Estimated by a model fitted to DFT

According to surrogate HSE06, the Si_Hf-Cr_i complex in monoclinic HfO2 has a stabilization energy of the pair in Si_Hf(0) + Cr_i(+1) → Si_Hf–Cr_i(+1) of 1.34 eV.

According to ML-HSE06, a complex of Si substituting for As and Li at an interstitial site at nearest-neighbour separation in zinc-blende GaAs has a binding energy when E_F lies at the conduction band's bottom of 0.37 eV.

At the estimated HSE06 level, In on the W sublattice adjacent to Re at a site normally held by W in 2H-WSe2 shows a binding energy with pair and constituents neutral of 1.37 eV.

At the ML-HSE06 level, Bi on Si's site next to interstitial Be in silicon shows a binding energy (positive if they attract) (Bi_Si(+1) + Be_i(0) → Bi_Si–Be_i(+1)) of 0.5 eV.